Neural-network predictions for known or invented materials:

formula	symmetry	method	remark	result
CsVHP3O10	C2/c	ML-HSE06, on the structure from r2SCAN+U	-	electronic permittivity 2.59
La₂Er₂Hf₂B₂O₁₃	#13	ML-r²SCAN	-	formation energy -3.60 eV per atom
Ho₂Co₂PC	#187	ML-HSE06	4f levels left out	predicted band gap 0.00 eV
B2 NdZn (110) on cubic Mg₂Si (111)	-	ML-r2SCAN+rVV10 with HSE06 band edges	this method failed a lab check; 4f levels left out	electron barrier -0.06 eV